Estimated by a model fitted to DFT

Crystal, Theory, Remark, Work of separation [J/m²]
orthorhombic TiGe2(111)/tetragonal ZrH2(101) interface, ML-estimated r2SCAN+rVV10, -, 1.88
cubic Fe(110)/cubic GaAs(110) interface, ML-estimated r2SCAN+rVV10, this method failed a lab check: work of separation, 2.27
cubic YPd3(100)/tetragonal MgF2(100) interface, ML-estimated r2SCAN+rVV10, this method failed a lab check: work of separation, 0.7
cubic AuZn(110)/cubic InP(110) interface, ML-estimated r2SCAN+rVV10, this method failed a lab check: work of separation, 1.23
Pm-3m VRh3(100) on Pm-3n W(100), ML-estimated r2SCAN+rVV10, -, 5.85
cubic TaC(100)/rhombohedral B6P(10-11) interface, ML-estimated r2SCAN+rVV10, this method failed a lab check: work of separation, 2.04
P4/mbm Nb3B2(111) on I4/mcm KN3(112), ML-estimated r2SCAN+rVV10, this method failed a lab check: work of separation, 1.14
orthorhombic Pt3Ge2(100)/orthorhombic TiGe2(111) interface, ML-estimated r2SCAN+rVV10, -, 2.98
cubic Bi2Ir2O7(111)/monoclinic YNbO4(22-1) interface, ML-estimated r2SCAN+rVV10, this method failed a lab check: work of separation, 1.6
orthorhombic SrZrO3(101)/orthorhombic Rb2Se3(010) interface, ML-estimated r2SCAN+rVV10, -, 0.82
P-6m2 MoC(10-10) on F-43m InAs(111)A, ML-estimated r2SCAN+rVV10, this method failed a lab check: work of separation, 1.62
I4/mcm Fe2B(001) on P21/c HfO2(10-1), ML-estimated r2SCAN+rVV10, this method failed a lab check: work of separation, 1.68